Machine-learning estimates, not calculations

Compound	Space group	Case	Theory	Result
zinc-blende GaSb	F-43m	C replacing a Sb atom paired with an O interstitial	ML-estimated HSE06	pair binding energy at total charge -1 0.51 eV
zinc-blende GaAs	-	complex of an In_Ga substitution and interstitial fluorine	estimated HSE06	E_B (neutral) 0.01 eV
SiC	F-43m	Bi hopping via vacancies, 3C, on Si's site, paired with a vacancy of Si, charge +1	estimated r2SCAN	migration barrier 6.47 eV
wurtzite GaN	P63mc	nearest-neighbor pair of substitutional S on the N sublattice and a Re atom occupying a Ga site	ML-HSE06	binding energy with the Fermi level at mid-gap -0.5 eV